Estimates, from a fitted model

Columns: ML-estimated bulk modulus [GPa]; ML-estimated Debye temperature θ_D [kelvins]; ML-estimated shear modulus μ [GPa]
LaMn0.83Ga0.17O3 | 150 430 65
Ti6AlSiTe4 | 80 310 44.9
Er1.5Y0.5Sn2O7 (space group Fd-3m) | 200 510 95
AlTcBrCl3 | 15 170 8.2
V0.99Cu0.01 | 160 390 43.1
Ba0.42Pt4Sb9.34Sn2.66 | 90 210 35.1
Ho2Ge0.01Si3.99N6C | 160 650 116
Ni3H | 200 450 74
Nb6Ga2H9Au3C5 | 130 350 58
Zn2NF (space group I41/amd) | 110 410 51
SrPt0.9Pd2.1B0.32 | 120 230 44.9
K0.9Rb0.1N3 | 19 290 11.9
Au3S4 (space group C2/m) | 30 160 14.2
InAsSe2S | 32 190 15.9
Ca5P3H0.04O12.025F0.96 | 90 550 43.3
LaMn0.63Ga0.37O3 | 160 430 66
Zn2AgSnF7 | 61 270 21.7
Ca2.7Cd0.3N0.98O0.05 (space group Pm-3m) | 44 330 21.4
SrCo2H4PdO7 | 74 390 34.4
Ga4SiMo3C7 | 190 560 122
Na2GdN3 | 61 390 40.2
VB4AsRu2O15 | 68 480 44.3
MgAgAs0.98Sb0.02 | 66 260 30.5
F2 | 4.0 160 3.52
Tb2Pd2Zn | 90 220 29.7
FeBi2I2O11 | 90 310 41.0
CIr3Mg | 240 280 103
Sr3In2Ga6Se15 | 37 220 19.5
Tl2Se3 | 22 130 9.1
Zr6Ru23 | 240 370 103
Ta2N0.0736C0.8464 | 270 410 141
Cs3SrH5 | 11 170 8.5